# Estimates from a network trained on simulations

Within ML-HSE06 + spin-orbit coupling, the AlSb<sub>0.375</sub>As<sub>0.625</sub>/CdTe<sub>0.125</sub>S<sub>0.875</sub> heterojunction, (110) orientation, at the in-plane lattice constant of In<sub>0.0125</sub>Al<sub>0.9875</sub>As is found to have a predicted band gap E<sub>g</sub> of AlAs<sub>0.625</sub>Sb<sub>0.375</sub> of 1.13 eV.